- Be3MnO4 (space group Cmmm): ML-HSE06 electronic polarizability volume 6.68 Å³ per formula unit
- PbNi2(HPO3)3 (space group Cm): ML-r²SCAN+U and HSE06 electronic polarizability volume 20.2 Å³ per formula unit
- W2YKO8 (space group Pca2_1): ML-r²SCAN and HSE06 electronic polarizability volume 18.2 Å³ per formula unit
- TbScSe3 (space group R3m): ML-HSE06 electronic polarizability volume 20.0 Å³ per formula unit
- La6Nd5Ga5O24 (space group I212121): ML-HSE06 electronic polarizability volume 61.9 Å³ per formula unit
- SnZnCs2Se4 (space group P2/c): ML-r²SCAN and r²SCAN+rVV10 electronic polarizability volume 35.0 Å³ per formula unit
- Zr2MgMn2F14 (space group C2/m): ML-r²SCAN and HSE06 electronic polarizability volume 17.4 Å³ per formula unit
- Ba2MnCrO6 (space group Fm-3m): ML-r2SCAN electronic polarizability volume 19.5 Å³ per formula unit
- CdAl3KTeSe5 (space group R-3): ML-HSE06 electronic polarizability volume 41.5 Å³ per formula unit
- Mn2Ho2O7 pyrochlore: ML-r²SCAN+U and HSE06 electronic polarizability volume 18.2 Å³ per formula unit
- LiRb3B6I6O8 (space group P1): ML-HSE06 electronic polarizability volume 43.5 Å³ per formula unit
- Cs2Gd6N2Se7 (space group C2/m): ML-r²SCAN+rVV10 and PBEsol electronic polarizability volume 69 Å³ per formula unit
- Fr3B6SbP3 (space group Cc): ML-r²SCAN and r²SCAN+rVV10 electronic polarizability volume 45.2 Å³ per formula unit
- ErYCrN4 (space group P-1): ML-HSE06 electronic polarizability volume 14.4 Å³ per formula unit
- Bi2Te3 (space group P6_3mc): ML-r²SCAN and r²SCAN+rVV10 electronic polarizability volume 36.8 Å³ per formula unit
- PbY4Si2O9F6 (space group Cmcm): ML-r2SCAN electronic polarizability volume 28.4 Å³ per formula unit
- NaTa3O8 (space group Ibam): ML-r2SCAN electronic polarizability volume 17.6 Å³ per formula unit
- HoRbS2 (space group P6_3/mmc): ML-r²SCAN and r²SCAN+rVV10 electronic polarizability volume 13.6 Å³ per formula unit
- Ni2Ta2O7 (space group C2/c): ML-HSE06 electronic polarizability volume 16.2 Å³ per formula unit
- Co2MgF6 (space group R3): ML-r²SCAN+U and HSE06 electronic polarizability volume 7.2 Å³ per formula unit
- K9YTa4F32 (space group Fddd): ML-HSE06 electronic polarizability volume 35.4 Å³ per formula unit
- V2ZrSrO8 (space group P-3m1): ML-HSE06 electronic polarizability volume 20.4 Å³ per formula unit
- Bi2H8VO8P2 (space group P4bm): ML-HSE06 electronic polarizability volume 25.4 Å³ per formula unit
- Fe2MgBa2O6 (space group Ima2): ML-r²SCAN+U and HSE06 electronic polarizability volume 19.3 Å³ per formula unit